Estimates, from a fitted model

Property summary for Nd0.75Ce0.25: ML-estimated elastic stiffness constant C13, 16 GPa.
A: Rb3Cr2Cl0.25Br8.75 has an ML-estimated elastic constant C13 of 8.9 GPa.